| compound | symmetry | method | imaginary part of the dielectric constant due to interband transitions at 1.25 eV |
|---|---|---|---|
| MoMnSc | Imma | ML-DFT-r2SCAN | 37 |
| TaPd12Ga3 | P4/mmm | ML-DFT-r2SCAN | 34 |
| SrMg5Ag2 | Immm, No. 71 | ML-DFT-r2SCAN | 18 |
| U3As4P2Os6 | I4/mmm, No. 139 | ML-DFT-r2SCAN | 27 |
| Ba5In14B6Ir14 | P-4m2 | ML-DFT-r2SCAN | 23 |
| Ca2PtRh | P-6c2, No. 188 | ML-DFT-r2SCAN | 13 |
| PdRh2Te2 | Ibam, No. 72 | ML-DFT-r2SCAN | 34 |
| La8Y12Ga5P5S10 | R3m | ML-r2SCAN+rVV10 | 14 |
| Ca2SnRh5Si2 | P4/mbm, No. 127 | ML-DFT-r2SCAN | 25 |
| SrCa2Sc3Cu12Ge3 | P-6m2 | ML-DFT-r2SCAN | 25 |
| TiIrPdGe | F-43m, No. 216 | ML-DFT-r2SCAN | 18 |
| SrSnSe2 | P4/mmm, No. 123 | ML-r2SCAN+rVV10 | 11 |
| WCrCo2 | P4/mmm, No. 123 | ML-DFT-r2SCAN | 40 |
| HfMg7Al5 | C2/m, No. 12 | ML-DFT-r2SCAN | 51 |
| Sc2Fe3Cu3 | Pmmm, No. 47 | ML-DFT-r2SCAN | 29 |
| Pt4BiP | C2/m, No. 12 | ML-DFT-r2SCAN | 34 |